Estimates for ideal, clean interfaces

Fm-3m Al(100) on I-4 Ni3P(110)
functional: surrogate r2SCAN+rVV10
ideal work of separation (W_sep): 2.86 J/m2

film of Fm-3m PrH2 (111) on P6_3/mmc ZrNi3 (0001)
functional: surrogate r2SCAN+rVV10
ideal work of separation (W_sep): 2.38 J/m2

P63/mcm Zr5Si3(10-10) on Pnma LaCrO3(100)
functional: surrogate r2SCAN+rVV10
remark: this method failed a lab check: work of separation
ideal work of separation (W_sep): 3.37 J/m2

Im-3m Cs(110) on P42/mnm SnO2(110)
functional: surrogate r2SCAN+rVV10
remark: this method failed a lab check: work of separation
ideal work of separation (W_sep): 1.27 J/m2